Approximate values: calculated results with some random noise added.

Entry for Sr on Hf's site next to interstitial Cu in monoclinic HfO2 (P21/c): approximate PBE0 (+1/0) donor level above the valence band = 1.4 eV.
The short answer is that the approximate HSE metastable (+1/0) donor level below the conduction band for a tin substitutional on hafnium adjacent to hydrogen in an interstitial position (Sn_Hf–H_i) in monoclinic HfO2 is about 1.23 eV.
Approximate r2SCAN+rVV10 with HSE06 band edges conduction band lineup (film measured from the substrate) for I-42d CuBS2(101) on I-43d Bi4Ge3O12(110): about -0.52 eV.
The approximate PBE0 prediction for the complex binding energy ((Cl_O-V_O)[+1] from Cl_O[+1] + V_O[0], positive means attraction) of a chlorine substitutional on oxygen adjacent to a vacancy on the oxygen sublattice (Cl_O–V_O) in wurtzite ZnO is -0.63 eV.
Approximate HSE complex binding energy (n-type limit, E_F = E_c, positive means attraction) for a gallium substitutional on silicon adjacent to a phosphorus substitutional on silicon (Ga_Si–P_Si) in low quartz (SiO2) (remark: the host may rearrange around Ga_Si–P_Si(-2)): about -0.3 eV.
